ML-HSE06 gives monoclinic BaLa3B4O11(OH) (#6) a density of 5.0 g/cm³.

ML-r2SCAN+rVV10 predicts that tetragonal Ba2Zr6BCl17 (#87) has a density of 3.7 g/cm³.

ML-HSE06 predicts that Al2SiS (Pna21) has a density of 2.2 g/cm³.

ML-PBEsol predicts that PbPdTe (P213) has a density of 10 g/cm³.